Machine-learning estimates, not calculations

α-quartz GeO2, interstitial vanadium diffusion, q=0 by surrogate r2SCAN -> migration barrier 0.68 eV
wurtzite ZnO, nitrogen atom at an interstitial site beside copper on the zinc site by ML-predicted HSE06 -> defect-pair binding energy for Cu_Zn(0) + N_i(0) → Cu_Zn–N_i(0) 0.64 eV
bixbyite In2O3, substitutional bromine on the oxygen sublattice next to a nitrogen interstitial by ML-HSE06 -> complex binding energy for total charge 0 0.48 eV
HfO2 [Pca21], interstitial As diffusion, polar orthorhombic, charge +3 by surrogate HSE06 -> kinetic barrier to long-range diffusion 2.26 eV
TaC, Ga_Ta + V_Ta complex, rock-salt by estimated r2SCAN -> diffusion barrier 4.71 eV
α-quartz SiO2, F_O-Se_O pair by ML-HSE06 -> binding energy of the complex formed via F_O(+1) + Se_O(0) → F_O–Se_O(+1) 0.59 eV
wurtzite AlN, C on Al's site next to Si on Al's site by estimated HSE06 -> defect-pair binding energy for C_Al(-3) + Si_Al(+1) → C_Al–Si_Al(-2) 1.99 eV
tetragonal SrTiO3 [I4/mcm], substitutional Cl on the O site with a vacant Sr site as its nearest neighbour by ML-estimated HSE06 -> binding energy of the -1 complex 0.42 eV
ZrO2, mobile interstitial Co [+3], monoclinic by estimated r2SCAN -> rate-limiting migration barrier 3.51 eV
3C-SiC, Be at a Si site beside Al in place of one C atom by ML-estimated HSE06 (remark: shallow levels aren't counted) -> ε(+1/0) referenced to the valence band edge 0.74 eV
zinc-blende BAs, N on As's site next to interstitial O by ML-estimated HSE06 -> fixed-charge binding energy (q = 0) 0.97 eV
α-Al2O3, Ge_Al-Al_i pair by ML-HSE06 -> fixed-charge binding energy (q = +2) 3.32 eV
β-Si3N4, Fe substituting for Si next to substitutional Ga on the N sublattice by ML-estimated HSE06 -> binding energy (positive if they attract) (Fe_Si(0) + Ga_N(+2) → Fe_Si–Ga_N(+2)) 2.98 eV
InGaZnO4 [P2/m], first-neighbour pair formed by Mg substituting for In and Ga on the Zn sublattice, an ordered alloy by ML-estimated HSE06 -> pair binding energy at total charge 0 0.35 eV
bixbyite Sc2O3, fluorine on the oxygen site next to a Fe_i interstitial by ML-HSE06 (remark: shallow levels aren't counted) -> (+2/+1) level measured from the valence band maximum 3.63 eV
wurtzite GaN, Ga vacancy with a vacancy on the Ga sublattice as its nearest neighbour by ML-predicted HSE06 -> energy released by the reaction v_Ga(-1) + v_Ga(0) → v_Ga–v_Ga(-1) 1.04 eV
A-type La2O3, nearest-neighbor pair of substitutional Sr on the La sublattice and substitutional Ga on the La sublattice by estimated HSE06 (remark: shallow levels aren't counted) -> E(-1/-3) − E_VBM 4.47 eV
ZnSe, interstitial Zr [+4], zinc-blende by surrogate r2SCAN -> migration barrier 1.76 eV
2H-WS2 [P63/mmc], As_S substitutional defect immediately neighbouring Si at a site normally held by W by surrogate HSE06 -> binding energy in the neutral charge state 0.45 eV
cubic Y2O3 [Ia-3], F on O's site next to interstitial Mn by ML-predicted HSE06 (remark: shallow levels aren't counted) -> location of ε(0/-1) above the valence band edge 5.02 eV
monoclinic Ga2O3, Mo on Ga's site next to Ti on Ga's site by estimated HSE06 -> binding energy (attraction positive) for Mo_Ga(+1) + Ti_Ga(+1) → Mo_Ga–Ti_Ga(+2) -0.32 eV
Ge [Fd-3m], Si hopping via vacancies, diamond-cubic, on Ge's site, paired with a vacancy of Ge, charge 0 by ML-estimated r2SCAN -> kinetic barrier to long-range diffusion 1.24 eV
CaF2 [Fm-3m], migration of interstitial chromium, fluorite-type, charge +3 by ML-estimated r2SCAN -> activation energy for migration 2.34 eV
bromellite (BeO), N replacing an O atom next to Sr in place of one Be atom by surrogate HSE06 (remark: shallow levels aren't counted) -> CBM-referenced depth of ε(0/-1) 5.96 eV